V₃Al₂O (vanadium aluminum oxide) (space group P4₁32), (110)-oriented surface | ML-r2SCAN | γ_surf 2.05 J m-2